- tetragonal La2Zn4AuSn3 in P-4m2, no. 115: ML-r²SCAN plasma energy ħω_p 3.28 eV
- Er(10-10) contact to BaF2(111): ML-r2SCAN+rVV10 with HSE06 band edges (remark: this method failed a lab check; 4f levels left out) φBn 1.40 eV
- LaSnTaO6 in P21: ML-r²SCAN (remark: without LO-TO splitting) highest optical phonon frequency at Γ 799 cm⁻¹
- amorphous SiO2/HfO2 with a mixed-oxide dipole layer (75% Mo, 25% Tc): ML-r²SCAN (remark: a learned potential made the glass; this method failed a lab check; the HfO2 is largely crystalline) threshold-voltage change (ΔVTH) -0.226 V
- a-La21.6Zr12Pb5O61.4: ML-r2SCAN+rVV10 (remark: a learned potential made the glass) Young modulus 82 GPa
- monoclinic LiAg3S2 in P21/c, no. 14, (1 0 1)-oriented surface: ML-r²SCAN surface energy per unit area 0.39 J/m2
- tetragonal LiTlTe in P4/nmm, no. 129: ML-r2SCAN+rVV10 effective mass of holes 0.47 m0
- tetragonal CsBiF4 in P4/mmm, no. 123, (1 0 1)-oriented surface: ML-r²SCAN E_vac − E_VBM 6.79 eV